None of the values below was calculated or measured; each is a machine-learned estimate of what the named method would yield. Some random noise has been added.

Result for an interstitial W atom and an interstitial Au atom side by side in SiGe, ordered as zinc blende (the real alloy is random), ML-predicted HSE06 level, neutral-state binding energy: about 0.7 eV.
The ML-predicted r2SCAN prediction for the best-site segregation energy (interface minus semiconductor interior) of a single N atom replacing Si at the junction of BaSi and Si(001) (remark: an idealized interface) is about -2.5 eV.
ML-predicted HSE06 | a pair of adjacent defects in SiGe (F-43m) comprising Au occupying one Si site and interstitial Cr (remark: all defects neutral) | defect-defect binding energy | 1.8 eV
For reference, the ML-predicted r2SCAN bulk-to-interface transfer energy (dopant energy at the best interface site minus that in the semiconductor) for Ti2Cu3 on Si(110) with Ti at an interstitial site at the interface (remark: an idealized interface) is about -1.9 eV.
The short answer is that the ML-predicted HSE06 neutral-state binding energy for Nb on the Si sublattice with Te on the Si sublattice as its nearest neighbour in Si (Fd-3m) is 1.5 eV.
